# Machine-learning estimates for possibly hypothetical materials (not simulated directly)

formula & method & ΔG$_{seg}$ (bulk → GB) [eV] \\
\hline
I in the Ni matrix (T = 450 K) & ML-r2SCAN meta-GGA & -1.35 \\
C in Al at 650 K & ML-r2SCAN meta-GGA & -0.47 \\
I in Ir at 550 K & ML-r2SCAN meta-GGA & -1.81 \\
Nb in the Ni matrix (T = 550 K) & ML-r2SCAN meta-GGA & -0.62 \\
I dissolved in Co (hcp) at 600 K & ML-r2SCAN meta-GGA & -1.16 \\
Hf in the Cu matrix (T = 850 K) & ML-r2SCAN meta-GGA & -0.82 \\
Sb in the Cu matrix (T = 450 K) & ML-r2SCAN meta-GGA & -0.75 \\
Br in Cu at 550 K & ML-r2SCAN meta-GGA & -1.14 \\
Fe in the W matrix (T = 900 K) & ML-r2SCAN meta-GGA & -0.88 \\
Sb in the Ag matrix (T = 450 K) & ML-r2SCAN meta-GGA & -0.19 \\
W in the Al matrix (T = 550 K) & ML-r2SCAN meta-GGA & -0.36 \\
Rh in the Cu matrix (T = 800 K) & ML-r2SCAN meta-GGA & -0.13 \\
Zr in Ti at 450 K & ML-r2SCAN meta-GGA & -0.17 \\
N in Cu at 450 K & ML-r2SCAN meta-GGA & -0.66 \\
S in the Ni matrix (T = 900 K) & ML-r2SCAN meta-GGA & -1.19 \\
Ga in the Cu matrix (T = 500 K) & ML-r2SCAN meta-GGA & -0.23 \\
La in Ag at 550 K & ML-r2SCAN meta-GGA & -0.94 \\
La in the Ir matrix (T = 600 K) & ML-r2SCAN meta-GGA & -2.20 \\
W in the Al matrix (T = 850 K) & ML-r2SCAN meta-GGA & -0.35 \\
Sn in the Cu matrix (T = 450 K) & ML-r2SCAN meta-GGA & -0.63 \\
Al in the Ta matrix (T = 600 K) & ML-r2SCAN meta-GGA & -0.62 \\
N in the Au matrix (T = 500 K) & ML-r2SCAN meta-GGA & -0.35 \\
Sn in the Cu matrix (T = 800 K) & ML-r2SCAN meta-GGA & -0.60 \\
K in the W matrix (T = 500 K) & ML-r2SCAN meta-GGA & -2.73 \\